Surrogate-model predictions for real and hypothetical materials (not calculations):

When orthorhombic Zn4Se3S3 [Fdd2] is calculated with ML-r2SCAN+rVV10, the mean electron mass is 0.3 electron masses.

When rhombohedral NaPaAs2 [R-3m] is calculated with ML-r2SCAN+rVV10, the mean electron mass is 7 electron masses.

We ran ML-r2SCAN on triclinic Ge15RuTe8Se8 [P1] and found that its mean electron mass is 0.5 electron masses.

We ran ML-r2SCAN on CaZnHf2N4 [I-43m] and found that its mean electron mass is 0.5 electron masses.

When cubic Dy5Ga3O12 [Ia-3d] is calculated with ML-r2SCAN, the mean electron mass is 0.4 electron masses.

We ran ML-r2SCAN+rVV10 on monoclinic C26H28Cl2N4O2RuS2 [C2] and found that its mean electron mass is 10 electron masses.

When monoclinic CaLaMnCrO6 [Pc] is calculated with ML-r2SCAN+U, the mean electron mass is 1.4 electron masses.

We ran ML-r2SCAN+U on CoGaLa2O6 [C2/c] and found that its mean electron mass is 2.7 electron masses.

We ran ML-r2SCAN on SrInSiH [P3m1] and found that its mean electron mass is 0.3 electron masses.

We ran ML-r2SCAN on triclinic CdAl2SeS3 [P1] and found that its mean electron mass is 0.3 electron masses.

We ran ML-r2SCAN+rVV10 on NbSe2IBr [P-1] and found that its mean electron mass is 1.3 electron masses.

When orthorhombic Fr3LiCr15BiS26 [Pna21] is calculated with ML-r2SCAN+rVV10, the mean electron mass is 4 electron masses.

We ran ML-r2SCAN on K2Na3AuO4 [C2/m] and found that its mean electron mass is 1.3 electron masses.

When cubic GeCoClO6 [Fm-3m] is calculated with ML-r2SCAN, the mean electron mass is 1.7 electron masses.

When monoclinic Zn2CaMoO6 [C2/c] is calculated with ML-r2SCAN+U, the mean electron mass is 2.6 electron masses.

We ran ML-r2SCAN+rVV10 on triclinic C26H20N4O18Tb2 [P-1] and found that its mean electron mass is 9 electron masses.

When triclinic TlCuO(NbO4) [P-1] is calculated with ML-r2SCAN, the mean electron mass is 3 electron masses.

When orthorhombic LiZn2AlSe4 [Pnma] is calculated with ML-r2SCAN, the mean electron mass is 0.22 electron masses.

When tetragonal Ba3Sc2O5Te [P4/mmm] is calculated with ML-r2SCAN, the mean electron mass is 0.7 electron masses.

We ran ML-r2SCAN+rVV10 on triclinic C14H11BrFNO [P-1] and found that its mean electron mass is 7 electron masses.

We ran ML-r2SCAN on monoclinic BaMo(AsO4)2 [C2/m] and found that its mean electron mass is 8 electron masses.

When orthorhombic Cs3ScSb2 [Ibam] is calculated with ML-r2SCAN+rVV10, the mean electron mass is 0.8 electron masses.

When monoclinic CsEuAsSe3 [P21/c] is calculated with ML-r2SCAN+rVV10, the mean electron mass is 1.0 electron masses.

When triclinic Lu6TiMn2Ni3O18 [P1] is calculated with ML-r2SCAN+U, the mean electron mass is 4 electron masses.